# ML estimates for known or invented materials

With ML-r2SCAN+rVV10 with HSE06 band edges, we obtain for Cmc21 BaMgF4(010) on R-3 In6WO12(11-20) a valence band discontinuity ΔE_v (positive if higher in BaMgF4) of -3.0 eV.
Calculations on amorphous germanium-antimony-tellurium-sulfur (29 at.% Ge, 26 at.% Sb, 10 at.% Te and 35 at.% S) with ML-r2SCAN+rVV10 (remark: a learned potential made the glass) yield a volumetric mass density of 4.6 g cm⁻³.
With ML-HSE06, we obtain for the (310) tetragonal Zn2NbO(PO4)2 surface (space group I4cm) (from the bulk band edges) an ionisation energy of 7.0 eV.
With ML-r2SCAN+U, we obtain for monoclinic BaCrF5 (space group C2/c) an electron band mass of 2.7 m_e.
Calculations on a Cu2Sb/AlSb(110) Schottky contact with ML-r2SCAN with HSE06 band edges (remark: this method failed a lab check) yield an E_c − E_F at the interface of 1.0 eV.
Calculations on Se vacancy in InGaSe3 (space group Cmc21) with ML-r2SCAN+rVV10 with HSE06 band edges (remark: further charges may be stable) yield an acceptor ionization energy (-1/0) of 1.6 eV.
With ML-r2SCAN, we obtain for monoclinic WAs2Te2O10 (space group C2/c) a low-frequency dielectric constant of 15.
Calculations on the (001) orthorhombic ordered Ba6Ga0.5Al1.5Se4Te5 surface (space group P21212) with ML-r2SCAN+rVV10 yield an ionisation energy of 4.2 eV.
Calculations on 1L α-In2Se3 (octahedral In down) supported on Ir(100) with ML-r2SCAN+rVV10 with HSE06 band edges (remark: this method failed a lab check) yield an E_c − E_F at the interface of 0.0 eV.
With ML-HSE06, we obtain for a Cl substitutional on O (Cl_O) in tetragonal MgIn2O4 (magnesium indate) (space group P42/mbc) (remark: further charges may be stable) an acceptor ionization energy (-1/0) of 3.6 eV.
Calculations on amorphous strontium-iron-nickel alloy (58 at.% Sr, 38 at.% Fe and 4 at.% Ni) with ML-r2SCAN (remark: a learned potential made the glass) yield a ΔE_form of 0.2 eV atom⁻¹.
With ML-r2SCAN, we obtain for rhombohedral CsPt2CuGa4 (space group R-3m) a heat of formation of -0.4 eV atom⁻¹.
Calculations on W2Re2O13 (space group C2) with ML-r2SCAN+U (remark: without LO-TO splitting) yield an ω_max(Γ) of 1094 cm^-1.
Calculations on a-B-Y-Hf-O (cation ratio B:Y:Hf = 54:25:21) with ML-r2SCAN+rVV10 (remark: a learned potential made the glass) yield a volumetric mass density of 4.9 g cm⁻³.
Calculations on amorphous Si/W-doped B2O3 (14 cation % Si and 10 cation % W) with ML-r2SCAN+rVV10 (remark: a learned potential made the glass) yield a modulus of elasticity of 32 GPa.
Calculations on an AuCa/ZrO2 stack with ML-r2SCAN (remark: a learned potential made the glass; this method failed a lab check) yield an effective work function of 3.6 eV.
With ML-r2SCAN, we obtain for triclinic H5C4NO (space group P-1) a clamped-ion permittivity ε_∞ computed with the r2SCAN functional of 2.8.
Calculations on RbErS2(10-14) [R-3m] on HfO2(100) [Pca21] with ML-r2SCAN+rVV10 with HSE06 band edges (remark: 4f levels left out) yield a valence band discontinuity ΔE_v (positive if higher in RbErS2) of 2.5 eV.
With ML-r2SCAN on a learned potential's paths, we obtain for La vacancy (Va_La) diffusion in tetragonal La2Pt3AlSi4 (space group P-4m2) (path: the easiest) an activation barrier for hopping of 3.5 eV.
With ML-r2SCAN+rVV10, we obtain for RuAl(110) [Pm-3m]/ZnS(10-10) [P63mc] (remark: this method failed a lab check) an interfacial work of separation of 1.6 J m-2.
With ML-HSE06, we obtain for monoclinic C6H10ClN3 (space group C2/c) a predicted energy band gap of 4.8 eV.
With ML-r2SCAN, we obtain for Lu2Ir2O7 (space group Fd-3m) a predicted energy band gap of 0.0 eV.
Calculations on a Pd3Ta/Al2O3 stack, with 2 interfacial O atoms per nm² with ML-r2SCAN (remark: a learned potential made the glass; this method failed a lab check) yield an effective work function of 4.7 eV.
Calculations on a-Ti-Sr-Al-Zr-O (cation ratio Ti:Sr:Al:Zr = 52:31:11:6) with ML-r2SCAN+rVV10 (remark: a learned potential made the glass) yield a modulus of elasticity of 89 GPa.